These notes report only estimates from a machine-learned model of what the named methods would give, not calculations or measurements. Some random noise has been added.

Estimated relaxed work of separation (impurity left on the energetically preferred surface) for an overlayer of Cu(001) on polar orthorhombic hafnia-type HfO2(110) with a sheet density of 9.6e14 B atoms per cm² at the buried interface (remark: not checked against measurements) (ML-r2SCAN): 1.1 J/m².
In this work, the association energy (energy released on pairing, with all species neutral) for the nearest-neighbour pair of Ag occupying one Ge site and Cd on the Ge sublattice in Ge (Fd-3m) at the ML-HSE06 level is 0.98 eV.
With the ML-HSE06 functional, the pair binding energy (neutral charge states, negative if unbound) for the Ru_i defect paired with Ta at a site normally held by Ge at nearest-neighbour distance in germanium works out to 1.6 eV.
Result for the TaNi3/Si(001) interface with the Sb-on-Si substitution (remark: an idealized interface), ML-r2SCAN level, bulk-to-interface segregation energy: -0.6 eV.
The entry for a complex of one Br atom in place of a host O atom and substitutional H on the O site at nearest-neighbour separation in TiO2 (P42/mnm) records the ML-HSE06 binding energy (separated minus paired, all defects neutral) as 1.54 eV.
The table lists the ML-r2SCAN solute segregation energy (energy with the dopant at its preferred interface site less that with it in the semiconductor) for Be occupying one Si site where Pt meets Si(001) (remark: an idealized interface) as about -1.7 eV.
Checked the ML-r2SCAN+rVV10 relaxed separation work (lower of the values for leaving the impurity on the film or on the substrate) for an overlayer of CoAl(110) on WSi-ended W5Si3-type W5Si3(110) with Cl at a coverage of 0.46 ML at the buried interface (remark: this method has passed no lab check, and failed one on pairs that react) and got about 0.6 J/m2.
